Values estimated by a neural network (not first-principles results)

non-crystalline GeHfLaON (17 at.% Ge, 10.9 at.% Hf, 8.3 at.% La, 54.9 at.% O and 8.9 at.% N)
functional: ML-r²SCAN
remark: a learned potential made the glass
low-frequency dielectric constant: 15.8

amorphous Si75Y10B8Al7 oxide
functional: ML-r²SCAN
remark: a learned potential made the glass
low-frequency dielectric constant: 4.98

non-crystalline Ge–Te–Se (33 at.% Ge, 48 at.% Te and 19 at.% Se)
functional: ML-r²SCAN
remark: a learned potential made the glass
low-frequency dielectric constant: 20.1

amorphous Sb29Ge56Te15
functional: ML-r²SCAN
remark: a learned potential made the glass
low-frequency dielectric constant: 31.8

amorphous Pb48Ta32Zr10Al10 oxide
functional: ML-r²SCAN
remark: a learned potential made the glass
low-frequency dielectric constant: 20.3

non-crystalline niobium yttrium oxide (Y/(Nb+Y) = 0.14)
functional: ML-r²SCAN
remark: a learned potential made the glass
low-frequency dielectric constant: 22.7

non-crystalline hafnium titanium niobium oxide (Ti/(Hf+Ti+Nb) = 0.24, Nb/(Hf+Ti+Nb) = 0.05)
functional: ML-r²SCAN
remark: a learned potential made the glass
low-frequency dielectric constant: 21.4

non-crystalline hafnium germanium phosphorus oxide (Ge/(Hf+Ge+P) = 0.24, P/(Hf+Ge+P) = 0.16)
functional: ML-r²SCAN
remark: a learned potential made the glass
low-frequency dielectric constant: 11.9

non-crystalline Al–As–Se (27 at.% Al, 25 at.% As and 48 at.% Se)
functional: ML-r²SCAN
remark: a learned potential made the glass
low-frequency dielectric constant: 10.3

amorphous Se40Zn31Ga29 oxide
functional: ML-r²SCAN
remark: a learned potential made the glass
low-frequency dielectric constant: 9.9

amorphous S82B18 oxynitride with 50% N
functional: ML-r²SCAN
remark: a learned potential made the glass
low-frequency dielectric constant: 6.84

amorphous Te49Zr48Ge3 oxide
functional: ML-r²SCAN
remark: a learned potential made the glass
low-frequency dielectric constant: 18.2

amorphous Si52Hf48 oxynitride with 54% N
functional: ML-r²SCAN
remark: a learned potential made the glass
low-frequency dielectric constant: 14.1

amorphous In46Ga34Zn14S6 oxide
functional: ML-r²SCAN
remark: a learned potential made the glass
low-frequency dielectric constant: 13.7

non-crystalline HfTiON (35.2 at.% Hf, 3.5 at.% Ti, 29.4 at.% O and 31.9 at.% N)
functional: ML-r²SCAN
remark: a learned potential made the glass
low-frequency dielectric constant: 25.9

amorphous Hf87Sc13 oxide
functional: ML-r²SCAN
remark: a learned potential made the glass
low-frequency dielectric constant: 19.4

non-crystalline calcium niobium silicon lanthanum oxide (Nb/(Ca+Nb+Si+La) = 0.35, Si/(Ca+Nb+Si+La) = 0.05, La/(Ca+Nb+Si+La) = 0.05)
functional: ML-r²SCAN
remark: a learned potential made the glass
low-frequency dielectric constant: 16.3

non-crystalline lanthanum barium hafnium oxide (Ba/(La+Ba+Hf) = 0.15, Hf/(La+Ba+Hf) = 0.09)
functional: ML-r²SCAN
remark: a learned potential made the glass
low-frequency dielectric constant: 24.2

amorphous Sr71Ge21S8 oxide
functional: ML-r²SCAN
remark: a learned potential made the glass
low-frequency dielectric constant: 12.0

non-crystalline Hf–Al–B–C (30 at.% Hf, 9 at.% Al, 26 at.% B and 35 at.% C, ρ = 3.048 g/cm³)
functional: ML-r²SCAN
remark: a learned potential made the glass
low-frequency dielectric constant: 16.1

non-crystalline SiCaON (22.5 at.% Si, 20.7 at.% Ca, 39.2 at.% O and 17.6 at.% N)
functional: ML-r²SCAN
remark: a learned potential made the glass
low-frequency dielectric constant: 10.5

non-crystalline Ge–Sb–S (46 at.% Ge, 22 at.% Sb and 32 at.% S)
functional: ML-r²SCAN
remark: a learned potential made the glass
low-frequency dielectric constant: 24.5

non-crystalline As–Sb–Te–S (73 at.% As, 5 at.% Sb, 6 at.% Te and 16 at.% S)
functional: ML-r²SCAN
remark: a learned potential made the glass
low-frequency dielectric constant: 17.3

non-crystalline silicon aluminum calcium titanium oxide (Al/(Si+Al+Ca+Ti) = 0.21, Ca/(Si+Al+Ca+Ti) = 0.15, Ti/(Si+Al+Ca+Ti) = 0.07)
functional: ML-r²SCAN
remark: a learned potential made the glass
low-frequency dielectric constant: 6.40